Machine-learning estimates, not calculations

Q: What does ML-estimated HSE06 give for a nearest-neighbor pair of In at a Mo site and Al on the Mo site in bulk 2H-MoS2?
A: The binding energy for all-neutral constituents is 0.09 eV.

Q: What does surrogate HSE06 give for a phosphorus atom occupying a hafnium site paired with a nitrogen atom at an interstitial site in monoclinic HfO2?
A: The binding energy of the pair in charge state +2 is 1.25 eV.

Task: estimate the ML-estimated HSE06 result for a single Cl atom replacing O directly beside the O_i defect in alpha-Al2O3.
Answer: binding energy associated with Cl_O(+1) + O_i(0) → Cl_O–O_i(+1) 0.4 eV

Task: estimate the ML-HSE06 result for Cd on Zn's site next to Ge on In's site in crystalline InGaZnO4, with Ga and Zn ordered in rows.
Answer: binding energy (positive if they attract) (Cd_Zn(0) + Ge_In(+1) → Cd_Zn–Ge_In(+1)) 0.1 eV

Task: estimate the estimated HSE06 result for the Mn_Ga substitutional defect next to Mn occupying one Ga site in wurtzite GaN.
Answer: binding energy (attraction positive) for Mn_Ga(0) + Mn_Ga(0) → Mn_Ga–Mn_Ga(0) 0.56 eV

Task: estimate the ML-HSE06 result for Ge at a C site next to a Na interstitial in 4H-SiC (P63mc).
Answer: binding energy associated with Ge_C(0) + Na_i(+1) → Ge_C–Na_i(+1) 0.28 eV

Task: estimate the surrogate HSE06 result for the W-on-Ti substitution directly beside B occupying one Ti site in anatase TiO2 (I41/amd).
Answer: binding energy (positive if they attract) (between neutral defects) 2.92 eV

Q: What does ML-predicted HSE06 give for the nearest-neighbour pair of one Cu atom in an interstitial position and a single Co interstitial in silicon?
A: The binding energy in the neutral charge state is 0.64 eV.

Q: What does surrogate HSE06 give for a complex of substitutional Ta on the In sublattice and a H_i interstitial in bixbyite In2O3?
A: The stabilization energy of the pair in Ta_In(+2) + H_i(+1) → Ta_In–H_i(+3) is -0.59 eV.

Task: estimate the ML-HSE06 result for the 1NN complex of the C_O substitutional defect with substitutional Al on the Zn site in wurtzite ZnO (P63mc).
Answer: fixed-charge binding energy for Al_Zn(+1) + C_O(0) → Al_Zn–C_O(+1) -0.11 eV

Q: What does ML-HSE06 give for an extra, interstitial O atom next to an O atom at an interstitial site in germanium?
A: The binding energy (Fermi level at the valence band's top) is 0.6 eV.

Task: estimate the ML-predicted HSE06 result for Hf on Al's site next to Si on N's site in wurtzite AlN (P63mc).
Answer: neutral-state association energy 3.34 eV